{"compound": "amorphous Ta42Zn40Al18 oxide", "method": "ML-r²SCAN+rVV10", "remark": "a learned potential made the glass", "mass per unit volume [g/cm3]": 6.57}
{"compound": "ZnO–SnO2–SiO2 glass (57 mol% ZnO, 27 mol% SnO2, 16 mol% SiO2)", "method": "ML-r²SCAN+rVV10", "remark": "a learned potential made the glass", "mass per unit volume [g/cm3]": 5.39}
{"compound": "tristrontium tungstate", "space_group": "P21/c", "method": "ML-r²SCAN+U", "bulk modulus B_0 [GPa]": 118}
{"compound": "BaCdF4", "space_group": "I41/amd", "method": "ML-r²SCAN+rVV10", "estimated VBM–CBM gap [eV]": 4.87}
{"compound": "SrCa(CO3)2", "space_group": "Pmc21", "system": "oxygen-site nitrogen", "method": "ML-hybrid DFT (HSE06)", "remark": "further charges may be stable", "(-/0) thermodynamic transition level above the valence band edge [eV]": 2.80}
{"compound": "Ni(111) on B-ended VB2(0001) (aluminium diboride structure)", "method": "ML-r²SCAN+rVV10", "remark": "this method failed a lab check", "work of interfacial separation per unit area [J/m²]": 4.63}
{"compound": "CsAcMo2O8", "space_group": "P-3m1", "method": "ML-DFT (r2SCAN)", "enthalpy of formation [eV/atom]": -2.63}
{"compound": "LaZnSbO", "space_group": "P4/nmm", "system": "(100) surface, from the bulk band edges", "method": "ML-DFT (r2SCAN)", "valence band maximum below the vacuum level [eV]": 3.31}
{"compound": "tetragonal VNi3(001)/tetragonal Ba2OTe(001) stack", "method": "ML-r²SCAN+rVV10 with HSE06 band edges", "remark": "this method failed a lab check", "Schottky barrier to the conduction band [eV]": 0.04}
{"compound": "TbCu3Se4O14", "space_group": "P-1", "method": "ML-r²SCAN+U", "m_e* [m_e]": 13.1}
{"compound": "Ta2V", "space_group": "Pnma", "method": "ML-DFT (r2SCAN)", "shear modulus G [GPa]": 63}
{"compound": "CoAl(110) on top of fluorite-type CaF2(111)", "method": "ML-r²SCAN+rVV10 with HSE06 band edges", "Schottky barrier to the conduction band [eV]": 3.54}